Rough figures, taken from calculations and perturbed at random

With approximate HSE06, we obtain for interstitial B [+3] in anatase TiO2 a migration barrier (in all three dimensions) of 1.13 eV.
With approximate HSE06, we obtain for As substituting N and migrating via a N vacancy with charge +1 in cubic BN a migration enthalpy (in all three dimensions) of 7.12 eV.